compound & symmetry & system & method & remark & result \\
\hline
crystalline Hf₃Ni gate on ZrO₂, interfacial oxygen 4.5 nm⁻² & - & - & ML-r2SCAN meta-GGA & a learned potential made the glass; this method failed a lab check & effective work function 3.5 eV \\
crystalline MoTiN2 on amorphous HfO2 & - & - & ML-r2SCAN meta-GGA & a learned potential made the glass & unrelaxed work of separation 2.0 J/m² \\
(131) orthorhombic Sn₂PdU surface & Cmcm, No. 63 & - & ML-r2SCAN meta-GGA & - & work function 4.0 eV \\
Li5Ca2O & R-3m & - & ML-r2SCAN meta-GGA & - & bulk modulus 21 GPa \\
rhombohedral CeRbTeS & R3m, No. 160 & - & ML-r2SCAN+rVV10 & - & hole mass 22 m_e \\
triclinic GaSm₃O₆ & P1̄, No. 2 & - & ML-r2SCAN meta-GGA & - & shear modulus 57 GPa \\
CsTl2NbSe4 & Ama2 & - & ML-HSE06 hybrid DFT & - & estimated band gap 2.6 eV \\
BaSiO₃(001)/Na₂Se(111) interface, coincidence cell 2 & - & - & ML-r2SCAN+rVV10 with HSE06 band edges & - & valence offset (film less substrate) -2.1 eV \\
Pt(001)/CuAl2-type Ta₂B(101) & - & - & ML-r2SCAN+rVV10 & this method failed a lab check & work of separation 5.7 J/m² \\
Zr3MnFe11W & P-3 & - & ML-r2SCAN meta-GGA & - & formation energy 0.0 eV/atom \\
(100) orthorhombic ZnAu surface & Pnma, No. 62 & - & ML-RPBE & - & surface energy 0.6 J/m2 \\
(0001) rhombohedral Zr₄Al₆La₃NaSi₆O₁₀ surface & R3m, No. 160 & - & ML-r2SCAN meta-GGA & - & surface energy 0.6 J/m2 \\
In₀.₇₅Ga₀.₂₅As₀.₆₈₇₅P₀.₃₁₂₅–Zn₀.₃₁₂₅Mg₀.₆₈₇₅Te heterointerface (substrate: InP(110)) & - & - & ML-HSE06 + SOC & this method failed a lab check & electron barrier from the first layer into the second 1.1 eV \\
monoclinic Mg₂OSe & Cm, No. 8 & V_O center & ML-HSE06 hybrid DFT & further charges may be stable & transition level above valence band (0/-1) 3.7 eV \\
rhombohedral Zr₁₅CrO₆N₁₈ & R3, No. 146 & - & ML-r2SCAN meta-GGA & - & hole mass 3.1 m_e \\
In₀.₃₁₂₅Al₀.₆₈₇₅P–In₀.₁₂₅Al₀.₅₆₂₅Ga₀.₃₁₂₅As₀.₅P₀.₅ heterointerface (substrate: GaAs(001)) & - & - & ML-HSE06 + SOC & this method failed a lab check & hole barrier from the first layer into the second -0.3 eV \\
(110) orthorhombic SnHgRbCsS₄ surface & I222, No. 23 & - & ML-r2SCAN+rVV10 & - & ionization energy 4.1 eV \\
monoclinic Cd₂MnPBr₃ & Pm, No. 6 & - & ML-r2SCAN meta-GGA & - & electronic permittivity by r2SCAN 4.6 \\
Ag2HgInSe3O & Pmn21 & - & ML-r2SCAN meta-GGA & - & estimated band gap 0.0 eV \\
Si–Ge–B–O glass (23.4 at.% Si, 7.1 at.% Ge, 3.4 at.% B and 66.1 at.% O) & - & - & ML-r2SCAN with HSE06's shift & a learned potential made the glass; this method failed a lab check & estimated Tauc gap 6.2 eV \\
amorphous Zr49Ti23Hf15Y13 oxide & - & - & ML-r2SCAN+rVV10 & a learned potential made the glass & Young's modulus 135 GPa \\
SnS₂ monolayer contacted by ZrSiSe & - & - & ML-r2SCAN+rVV10 with HSE06 band edges & this method failed a lab check & electron barrier 0.3 eV \\
amorphous Ge57S37Mg6 & - & - & ML-r2SCAN meta-GGA & a learned potential made the glass & static dielectric constant 20 \\
rhombohedral TiMg₂O₃ & R3̄m, No. 166 & Li_Mg center, at the allowed chemical potentials that minimize its formation energy & ML-r2SCAN with HSE06 band edges & further charges may be stable & formation energy with Fermi level in mid gap -0.7 eV \\
Ba9AlSn2Pd9 & P42/mnm & - & ML-r2SCAN meta-GGA & - & plasma frequency 1.7 eV \\
Sr₃P₂O₈(0001) deposited on ZnSe(110) & - & - & ML-r2SCAN+rVV10 & this method failed a lab check & work of separation 0.3 J/m² \\
Ar(100) deposited on Sr(101̄0) & - & - & ML-r2SCAN+rVV10 & this method failed a lab check & work of separation 0.1 J/m² \\
NdTe(100)/tetragonal BaTiO₃(100) stack & - & - & ML-r2SCAN+rVV10 with HSE06 band edges & this method failed a lab check; 4f levels left out & electron barrier 0.0 eV \\
rhombohedral Zn₃BeNa₆Cs₂Te₈ & R3c, No. 161 & - & ML-r2SCAN meta-GGA & - & shear modulus 11 GPa \\
NiAl(111)/Sr₂TiO₄(001) stack & - & - & ML-r2SCAN+rVV10 with HSE06 band edges & this method failed a lab check & electron barrier 0.1 eV \\
Sr₂Nb₅O₉(001) deposited on Y₂C₃(100) & - & - & ML-r2SCAN+rVV10 & this method failed a lab check & work of separation 1.8 J/m² \\
SrBe on amorphous ZrO2 & - & - & ML-r2SCAN meta-GGA & a learned potential made the glass & unrelaxed work of separation 3.1 J/m² \\